| Crystal | Space group | System | Method | Ionisation energy [eV] |
|---|---|---|---|---|
| (001)-oriented C₁₂H₁₀MgO₅Cr surface | No. 15 | from the bulk band edges | ML-r2SCAN+rVV10 | 5.29 |
| PoZrO4 | P-1 | (-111) surface, from the bulk band edges | ML-HSE06 | 6.83 |